Surrogate-model predictions

compound & functional & remark & result \\
\hline
Hf(0001)/rutile-type GeO2(110) & ML-predicted r2SCAN+rVV10 & this method failed a lab check: a work of adhesion's change between two substrates & interface separation energy 3.16 J/m2 \\
CuPd(110)/Ta2O5(100) & ML-predicted r2SCAN+rVV10 & this method failed a lab check: a work of adhesion's change between two substrates & interface separation energy 1.08 J/m2 \\
hexagonal Ti2GaC(0001)/rhombohedral MgB9N(0001) stack & ML-predicted r2SCAN+rVV10 & this method failed a lab check: work of separation & work of separation per unit area 3.69 J/m2 \\
Os(0001) on LiTaO3(11−20) (lithium niobate structure) & ML-predicted r2SCAN+rVV10 & this method failed a lab check: a work of adhesion's change between two substrates & interface separation energy 1.6 J/m2 \\
cubic V3Sb(110)/trigonal PtTe2(0001) stack & ML-predicted r2SCAN+rVV10 & - & work of separation per unit area 3.07 J/m2 \\
orthorhombic BeO2H2(011)/cubic GaAs(111)B stack & ML-predicted r2SCAN+rVV10 & - & work of separation per unit area 0.35 J/m2 \\
cubic ErMg(110)/tetragonal TiAl(001) stack & ML-predicted r2SCAN+rVV10 & - & work of separation per unit area 2.96 J/m2 \\
cubic Pt(110)/cubic CdTe(100) stack & ML-predicted r2SCAN+rVV10 & this method failed a lab check: work of separation & work of separation per unit area 2.41 J/m2 \\
P-6m2 MoP(0001) on F-43m GaAs(110) & ML-predicted r2SCAN+rVV10 & this method failed a lab check: work of separation & work of separation per unit area 3.27 J/m2 \\
orthorhombic Hf3AlN(001)/cubic PtSn2(110) stack & ML-predicted r2SCAN+rVV10 & - & work of separation per unit area 2.35 J/m2 \\
cubic ThGe(100)/orthorhombic PtGeSe(010) stack & ML-predicted r2SCAN+rVV10 & this method failed a lab check: work of separation & work of separation per unit area 1.4 J/m2 \\
orthorhombic PtGe(011)/cubic Cu3Au(100) stack & ML-predicted r2SCAN+rVV10 & - & work of separation per unit area 2.49 J/m2 \\